Estimates, from a fitted model

# ML-estimated enthalpy of formation [eV/atom]; ML-estimated thermal conductivity [W/m·K]
Ru2In3: -0.11 11.8
Ba2Pr3Sc2Cl3O8: -3.5 1.99
Ti4O5: -3.0 4.75
SiCdF6: -3.1 3.08
rubidium tetrabromopalladate(II): -1.4 0.95
MnSn3Se6CoO21: -1.3 2.44
Pnnm OsSn2: -0.01 16.0
Bi0.901As0.099: 0.01 7.0
Ag2MnDy2S5: -1.4 0.91
Ir3Mg: -0.22 35.1
strontium sulphite: -2.4 1.81
Cd3N2: 0.25 6.5
Ti3As1.161N0.129: -0.9 3.79
cubic Os0.75Pd0.25S2 (Pa-3, #205): -0.45 12.7
RuLa: -0.23 26.3
cubic In3Eu (Pm-3m, #221): -0.49 26.3
La5Mg5Pb7: -0.57 1.37
Im-3m La0.0531Ti0.8319Cr0.112O0.0018: 0.00 4.32
P63/mmc CdRh2: -0.02 24.6
Ge3Bi: 0.04 9.4
H2O6PbTi2: -2.3 1.70
PrOH: -2.4 3.15
Zr2TeO6: -2.9 2.66
Mn2La: -0.03 3.41
Zr0.01Co0.99As2.92: -0.26 11.7
Mo2Nb: -0.04 62
BaI2O8: -0.9 1.64
Os2Pd: 0.09 73
CaGeN2: -0.8 13.4
PtGa4: -0.39 17.5
C3N5Nd: -0.42 4.48
EuO2: -2.9 5.4